However they are worded, all statements below give machine-learned estimates of the named method's results, not calculations or measurements. Some random noise has been added.

In this work, the binding energy (separated minus paired, all defects neutral) for Si at a site normally held by S and the N interstitial on neighbouring sites in bulk 2H-WS2 at the ML-HSE06 level is 1.8 eV.
ML-HSE06 puts the binding energy (cost of moving the two defects far apart, all species neutral) for a complex of the Fe_i defect and one Cl atom in an interstitial position at nearest-neighbour separation in SnO (P4/nmm) at about 0.1 eV.
In ML-HSE06, the pair binding energy associated with Ru on the Ga sublattice paired with Se occupying one As site at nearest-neighbour distance in In0.5Ga0.5As, with In and Ga in alternate (001) planes (the real alloy is mostly random) (remark: all defects neutral) is 0.3 eV.
We report the ML-HSE06 neutral binding energy (referenced to the two isolated neutral defects, positive if pairing is favoured) for the first-neighbour pair formed by substitutional P on the Se site and an empty Se lattice site in bulk 2H-WSe2 as -0.2 eV.
According to ML-HSE06, the neutral binding energy (referenced to the two isolated neutral defects, positive if pairing is favoured) for a single vanadium adatom as a nearest neighbour of one P atom in place of a host Mo atom in monolayer MoTe2 equals 3.32 eV.
Checked the ML-HSE06 pair binding energy (energy of the isolated neutral defects minus that of the neutral pair) for a pair of adjacent defects in zinc-blende ZnTe comprising an extra Zn atom between lattice sites and a single S atom replacing Te and got about 0.33 eV.
In this work, the neutral-state binding energy for the Ca-on-La substitution directly beside an extra vanadium atom between lattice sites in hexagonal La2O3 at the ML-HSE06 level is 5.0 eV.
Using ML-HSE06, we find that the pair binding energy (energy of the isolated neutral defects minus that of the neutral pair) for a single Mo adatom and an extra Sc atom on the monolayer on neighbouring sites in monolayer WSe2 is 3.3 eV.
We consider the nearest-neighbour configuration of As substituting for Cd and the Si_Cd substitutional defect in zinc-blende CdTe (remark: all defects neutral), for which the ML-HSE06 pair binding energy is about 0.14 eV.
Our ML-HSE06 estimate of the pair binding energy (energy of the isolated neutral defects minus that of the neutral pair) for Ti on the Zr sublattice and B substituting for Zr side by side in ZrO2 is about 0.8 eV.
Next is the first-neighbour pair formed by the N monovacancy and Ti occupying one Si site in Si2N2O (Cmc21), where ML-HSE06 puts the neutral-pair binding energy at about 1.4 eV.
The ML-HSE06 number for the pair binding energy (neutral charge states, negative if unbound) of the nearest-neighbour pair of P at a site normally held by Cu and an extra Al atom between lattice sites in Cu2O is about 2.54 eV.
